Estimates from a network trained on simulations (not simulated directly)

Calculations on an Ir (001) coating on BaWO₄ (101) with ML-r2SCAN+rVV10 (remark: this method failed a lab check) yield a work of interfacial separation per unit area of 0.77 J/m2.
Calculations on Ca₃Ga₄Mg₂ (C2/m, monoclinic) with ML-r2SCAN yield a K_0 of 43.9 GPa.
With ML-r2SCAN+rVV10 with HSE06 band edges, we obtain for the Sn (100)/1L-SnSe contact (remark: this method failed a lab check) an n-type barrier height of 0.72 eV.
With ML-r2SCAN+rVV10, we obtain for the AuIn₂ (111)/1L-InSe contact a work per unit area to rigidly separate the interface of 0.34 J/m2.
Calculations on a RuAl (110) coating on TiAl-terminated Ti₃AlC (001) with ML-r2SCAN+rVV10 (remark: this method failed a lab check) yield a work of interfacial separation per unit area of 3.86 J/m2.
With ML-r2SCAN with HSE06 band edges, we obtain for S vacancy in TlAuCaS3 (P21/m) (remark: further charges may be stable) a trap level E_t − E_v (0/1+) of 0.33 eV.
Calculations on Ga₄P₃ (I4̄3d, cubic) with ML-PBEsol + spin-orbit coupling yield a room-temperature resistivity of 41.4 μΩ·cm.
With ML-r2SCAN with HSE06 band edges, we obtain for Au on the O site (AuO) in Cu₃LiO₈ (C2/c, monoclinic) (in the growth regime where the defect forms most readily) (remark: further charges may be stable) a formation energy with the Fermi level at midgap of 2.49 eV.
With ML-r2SCAN+rVV10, we obtain for Pmn21 Cu3PSe4(010) on Pbcm TlF(100) (remark: this method failed a lab check) an interface separation energy of 0.28 J/m2.
With ML-RPBE, we obtain for the (0001) surface of EuMg2 (P63/mmc) an E_ads(H) from RPBE of -0.43 eV.
Calculations on AgNbO3/CaGeO3 on SrTiO3(001) with an ML model of a dielectric-dependent hybrid + spin-orbit coupling (remark: this method failed a lab check) yield a valence band discontinuity ΔE_v (positive if higher in AgNbO₃) of 1.11 eV.
With ML-r2SCAN+rVV10, we obtain for amorphous (HfO₂)₀.₆₂₄(Y₂O₃)₀.₂₇₄(TiO₂)₀.₁₀₂ (remark: a learned potential made the glass) a per-atom formation energy of -3.77 eV per atom.
With ML-HSE06, we obtain for BeMoC2 (I-42d) a ΔH_f of 0.19 eV per atom.
With ML-r2SCAN+rVV10 with HSE06 band edges, we obtain for MnIr (110) deposited on In₂O₃ (110) (remark: this method failed a lab check) an n-type barrier height of -0.26 eV.
Calculations on ZnNiAl4O8 (R3m) with ML-r2SCAN+U yield a ΔH_f of -2.84 eV per atom.
With ML-HSE06 + spin-orbit coupling, we obtain for a Si₀.₂₈₁₂₅Ge₀.₇₁₈₇₅/Si₀.₇₅Ge₀.₂₅ heterostructure on Ge(001) (remark: this method failed a lab check) a conduction band discontinuity ΔE_c (positive if higher in Si₀.₇₅Ge₀.₂₅) of -0.47 eV.
With ML-r2SCAN, we obtain for the (20-3) surface of Ta2NbPd8 (C2/m) an E_surf of 2.00 J/m2.
Calculations on F₈Ga₂Pb (Pma2, orthorhombic) with ML-r2SCAN yield a m_h* of 5.0 m0.
With ML-r2SCAN, we obtain for a (112̄0)-oriented surface of InO₃Sc (R3c, rhombohedral) an E_surf of 1.58 J/m2.
Calculations on a (101)-oriented surface of C₉Mg₄Mo₆Sn₂Ta₆ (Cm, monoclinic) with ML-r2SCAN yield an adsorption energy of OH calculated with the r²SCAN functional of -1.84 eV.
Calculations on LaO₄Ta (I4₁md, tetragonal) (temperature: 300 K) with ML-r2SCAN yield a lattice thermal conductivity κ_l in the absence of isotopic disorder of 3.15 W/m·K.
With ML-r2SCANh, we obtain for GeTe₈Ti₃ (Cmmm, orthorhombic) (remark: without LO-TO splitting) a highest phonon wavenumber at q = 0 (without LO–TO splitting) of 274 cm-1.
Calculations on InAlAs₂ (110) contacted by TiNi₃ with ML-r2SCAN with HSE06 band edges (remark: this method failed a lab check) yield an n-type barrier height of 0.46 eV.
With ML-r2SCAN, we obtain for O₉PbSi₃Sr₂ (P1̄, triclinic) (remark: without LO-TO splitting) a highest phonon wavenumber at q = 0 (without LO–TO splitting) of 1089 cm-1.